Surrogate-model predictions

F-43m copper(I) chloride (110) covered by Pnma hafnium monosilicide (001)
functional: ML-estimated r2SCAN+rVV10
remark: this method failed a lab check: work of separation
work of separation: 1.77 J/m^2

I-42d copper indium diselenide (110) covered by P4/mmm iron platinum (101)
functional: ML-estimated r2SCAN+rVV10
remark: this method failed a lab check: work of separation
work of separation: 1.42 J/m^2

Pnma barium bromide (001) covered by Cmce LaOS(111)
functional: ML-estimated r2SCAN+rVV10
work of separation: 0.54 J/m^2

Fm-3m lanthanum monotelluride (100) covered by I4/m Nb5Se4(100)
functional: ML-estimated r2SCAN+rVV10
work of separation: 0.52 J/m^2

Fm-3m Pd(100) on I41/amd YSi2(103)
functional: ML-estimated r2SCAN+rVV10
work of separation: 4.48 J/m^2

Fdd2 PtF4(100) on R-3c CaCO3(10-14)
functional: ML-estimated r2SCAN+rVV10
work of separation: 1.08 J/m^2

P-3m1 GST(0001) covered by P63mc zinc sulfide (10-10)
functional: ML-estimated r2SCAN+rVV10
work of separation: 0.26 J/m^2

P63/mmc PtSn(10-10) covered by Cmcm yttrium monosilicide (010)
functional: ML-estimated r2SCAN+rVV10
work of separation: 1.8 J/m^2

δ-MoN-structured molybdenum mononitride (10−11) covered by aluminum(001)
functional: ML-estimated r2SCAN+rVV10
remark: this method has passed no lab check, and failed one on pairs that react
work of separation: 3.07 J/m^2

Fm-3m potassium iodide (100) covered by I4/mcm pentatungsten trisilicide (100)
functional: ML-estimated r2SCAN+rVV10
remark: this method failed a lab check: work of separation
work of separation: 0.64 J/m^2

P4mm barium titanate (100) covered by P42/mnm magnesium tantalate (100)
functional: ML-estimated r2SCAN+rVV10
work of separation: 1.04 J/m^2

P-6m2 NbN(10-10) on P6/mmm YSi2(10-10)
functional: ML-estimated r2SCAN+rVV10
work of separation: 1.61 J/m^2

Pnnm ruthenium diantimonide (010) covered by Pa-3 palladium diantimonide (110)
functional: ML-estimated r2SCAN+rVV10
remark: this method failed a lab check: work of separation
work of separation: 1.57 J/m^2

Cmcm Hf3AlN(001) on Fm-3m SrCl2(111)
functional: ML-estimated r2SCAN+rVV10
remark: this method failed a lab check: work of separation
work of separation: 0.58 J/m^2

Pm-3m Fe4N(110) on P63/mmc Mg(0001)
functional: ML-estimated r2SCAN+rVV10
work of separation: 1.96 J/m^2

Fm-3m sodium fluoride (100) covered by P6/mmm hafnium diboride (10-11)
functional: ML-estimated r2SCAN+rVV10
remark: this method failed a lab check: work of separation
work of separation: 0.68 J/m^2

Fm-3m cobalt disilicide (110) covered by Pnma Ir2Si(100)
functional: ML-estimated r2SCAN+rVV10
work of separation: 4.42 J/m^2

Fd-3m zinc thioaluminate (110) covered by Pnma Sr3SiO(100)
functional: ML-estimated r2SCAN+rVV10
work of separation: 1.36 J/m^2

F-43m boron phosphide (111)B covered by P6/mmm magnesium diboride (0001)
functional: ML-estimated r2SCAN+rVV10
remark: this method failed a lab check: work of separation
work of separation: 2.8 J/m^2

Pnna BiTaO4(110) on P63/mmc BaAgSb(10-12)
functional: ML-estimated r2SCAN+rVV10
work of separation: 1.38 J/m^2

germanium dioxide (110) (rutile type) covered by lead(111)
functional: ML-estimated r2SCAN+rVV10
remark: this method failed a lab check: a work of adhesion's change between two substrates
work of separation: 0.72 J/m^2

P-3m1 SrMg2As2(0001) covered by F-43m gallium phosphide (110)
functional: ML-estimated r2SCAN+rVV10
work of separation: 0.8 J/m^2

I-42d silver gallium telluride (110) covered by P6/mmm aluminum diboride (10-12)
functional: ML-estimated r2SCAN+rVV10
remark: this method failed a lab check: work of separation
work of separation: 0.97 J/m^2

P63/m Nb3Se4(10-10) covered by P63/mmc chromium antimonide (10-10)
functional: ML-estimated r2SCAN+rVV10
work of separation: 1.03 J/m^2

Pnma lanthanum scandate (001) covered by Pm-3m CoGa(110)
functional: ML-estimated r2SCAN+rVV10
remark: this method failed a lab check: work of separation
work of separation: 1.34 J/m^2

F-43m yttrium platinum antimonide (110) covered by I4/mmm OsAl2(001)
functional: ML-estimated r2SCAN+rVV10
work of separation: 2.35 J/m^2

β-NaFeO2-structured magnesium silicon nitride (100) covered by lead(001)
functional: ML-estimated r2SCAN+rVV10
remark: this method failed its lab check
work of separation: 0.86 J/m^2

Pm-3m lanthanum tristannide (100) covered by Pm-3m YbIn(110)
functional: ML-estimated r2SCAN+rVV10
work of separation: 1.56 J/m^2

Pm-3m potassium zinc fluoride (110) covered by Pnma ZrPtGe(001)
functional: ML-estimated r2SCAN+rVV10
remark: this method failed a lab check: work of separation
work of separation: 1.1 J/m^2

Pm-3m niobium monoxide (110) covered by Pm-3m BaNbO3(100)
functional: ML-estimated r2SCAN+rVV10
work of separation: 1.82 J/m^2

Pm-3n tungsten(110) covered by I4/mmm diplatinum silicide (112)
functional: ML-estimated r2SCAN+rVV10
work of separation: 4.3 J/m^2

R-3m Ca2AsI(10-14) covered by Im-3m tungsten(110)
functional: ML-estimated r2SCAN+rVV10
remark: this method failed a lab check: work of separation
work of separation: 1.46 J/m^2